Predictions of a model fitted to DFT for real and hypothetical materials (not calculations).

With ML-r2SCAN+rVV10, we obtain for the Ag(110)/Nb₃B₂(110) interface (remark: this method failed a lab check) a separation work of 3.0 J/m2.

With ML-r2SCAN, we obtain for the rhombohedral Sr₆HgHf(BO₃)₆ (112̄0) surface (space group R3̄, rhombohedral) an IP of 4.0 eV.

With ML-r2SCAN, we obtain for ScSn2Bi5PdPt4 (space group P31m) a plasma frequency of 4.1 eV.

With ML-r2SCAN+rVV10, we obtain for the monoclinic Sr₂SbN₃ (101̄) surface (space group C2/m, monoclinic) an IP of 3.3 eV.